monoclinic FrNaCa6Si2As2 (space group P2/m), (001) surface plane by ML-r2SCAN -> ionization potential 1.83 eV